Rough figures, taken from calculations and perturbed at random

Calculations on diffusion of the N_S-V_S complex in bulk 2H-MoS2 (q=+1) with approximate r²SCAN (remark: In r2SCAN, at the highest saddle, a mostly empty level lies below the host's valence edge, so the defect may not quite hold this charge there) yield a migration barrier within the (0 0 1) plane of 3.63 eV.